Estimates, from a fitted model

Each compound, then its ML-estimated static dielectric constant ε(0)
Tb2PbSeO4 [Pbcm], 21.7
Ca0.4Sr0.6MnO3, 37.8
Cs5ScO4, 11.8
Ca2ErNbO6, 27.0
cubic CdBr [No. 216], 12.9
Ba2TbNb0.6Ta0.4Ce0.018O6.04, 38.7
Zn2O, 11.3
TmBi3Cl4O4, 36.3
Al0.84B0.16N, 9.6
tetragonal AgZn2GaS4 [No. 121], 8.5
Ga0.9B0.1N, 10.4
Ba2YbNbV0.0018Ce0.0162O6.04, 34.6
Zr3SnO8, 22.2
CoCu2Ge2O7, 9.7
triclinic GdGeCl3O2 [No. 2], 8.1
Sn0.51Pb0.49Se, 180
CoSbO3, 14.6
Hf3MnGe2O11, 15.0
Co2O3 [R-3c], 12.9
LaCr0.92Ba0.08Se3, 20.0
monoclinic PrCuTe2 [No. 14], 20.4
YSc3Nb2O11, 25.2
BrCl, 4.03
Ca5Ta3NbO15, 33.4